ML-r2SCAN meta-GGA gives Ca2CrO2F2 (space group I4/mmm) a colour parameter L* of 37.